Surrogate-model predictions

At the ML-r2SCAN+rVV10 level, a WB (001) [I41/amd]/K3AuO (110) [Pm-3m] stack (remark: this method failed a lab check: work of separation) shows a work of separation of 0.6 J/m².
According to ML-r2SCAN+rVV10, a CoAl (110) [Pm-3m]/CsPbBr3 (110) [Pm-3m] stack (remark: this method failed a lab check: work of separation) has a work of separation of 0.7 J/m².
At the ML-r2SCAN+rVV10 level, Co(0001) on ScN(001) (rock salt structure) (remark: this method failed its lab check) shows a work of separation of 1.9 J/m².
According to ML-r2SCAN+rVV10, a Ni (111) [Fm-3m]/Sr (10-10) [P63/mmc] stack has a work of separation of 2.4 J/m².
According to ML-r2SCAN+rVV10, Fm-3m Pt(110) on Fm-3m NaCl(100) (remark: this method failed a lab check: work of separation) has a work of separation of 0.9 J/m².
According to ML-r2SCAN+rVV10, a Co (0001) [P63/mmc]/SrGeTeO6 (11-22) [P312] stack (remark: this method failed a lab check: work of separation) has a work of separation of 1.8 J/m².
According to ML-r2SCAN+rVV10, P-3m1 PdTe2(0001) on P63/mmc Ti2AlC(0001) has a work of separation of 3.1 J/m².
According to ML-r2SCAN+rVV10, an YZn (111) [Pm-3m]/TaRu (110) [P4/mmm] stack has a work of separation of 3.4 J/m².
According to ML-r2SCAN+rVV10, a Ti (0001) [P63/mmc]/HfO2 (210) [Pca21] stack (remark: this method failed a lab check: work of separation) has a work of separation of 2.5 J/m².
According to ML-r2SCAN+rVV10, Fm-3m TiC(100) on F-43m GaN(100) (remark: this method failed a lab check: work of separation) has a work of separation of 3.5 J/m².
According to ML-r2SCAN+rVV10, a Pt (110) [Fm-3m]/Au (100) [Fm-3m] stack has a work of separation of 3 J/m².
According to ML-r2SCAN+rVV10, a KYS2 (10-14) [R-3m]/Ba3TiS5 (001) [I4/mcm] stack has a work of separation of 0.7 J/m².
At the ML-r2SCAN+rVV10 level, a CaPdF6 (01-12) [R-3]/YCuO2 (10-10) [P63/mmc] stack shows a work of separation of 1.1 J/m².
According to ML-r2SCAN+rVV10, a Sr3GeO (100) [Pnma]/Rb2PtCl6 (110) [Fm-3m] stack has a work of separation of 1.6 J/m².
According to ML-r2SCAN+rVV10, a V3B2 (110) [P4/mbm]/NiAl (110) [Pm-3m] stack has a work of separation of 5.1 J/m².
At the ML-r2SCAN+rVV10 level, Fm-3m Ca(111) on P63/mmc Be(0001) shows a work of separation of 2.1 J/m².
According to ML-r2SCAN+rVV10, Fd-3m YNi2(110) on P63/m Ti3Se4(10-10) has a work of separation of 2.1 J/m².
According to ML-r2SCAN+rVV10, a Cu3Al (021) [Pmmn]/BaSnO3 (100) [Pm-3m] stack (remark: this method failed a lab check: work of separation) has a work of separation of 2 J/m².
At the ML-r2SCAN+rVV10 level, P6/mmm TiB2(10-12) on Cmcm CaAg(111) shows a work of separation of 2.3 J/m².
At the ML-r2SCAN+rVV10 level, a LaBO3 (101) [Pnma]/CuAlS2 (110) [I-42d] stack shows a work of separation of 0.9 J/m².
At the ML-r2SCAN+rVV10 level, a NdCd (100) [Pm-3m]/Ti2AlC (0001) [P63/mmc] stack shows a work of separation of 3 J/m².
At the ML-r2SCAN+rVV10 level, Cmce CoGe2(201) on R-3m KYS2(10-14) (remark: this method failed a lab check: work of separation) shows a work of separation of 0.6 J/m².
At the ML-r2SCAN+rVV10 level, a Cu6Sn5 (110) [C2/c]/Zr (10-11) [P63/mmc] stack shows a work of separation of 3.1 J/m².
At the ML-r2SCAN+rVV10 level, a PbBr2 (001) [Pnma]/InSbS3 (001) [Pnma] stack shows a work of separation of 0.2 J/m².